# ML estimates for materials that may not exist

Within ML-r²SCAN, an amorphous SiO2–HfO2 dielectric stack whose thorium oxide interlayer contains 3.6×10¹⁴ cations per square centimetre (remark: a learned potential made the glass; this method failed a lab check; the HfO2 is largely crystalline) is found to have a shift in threshold voltage of -0.41 V.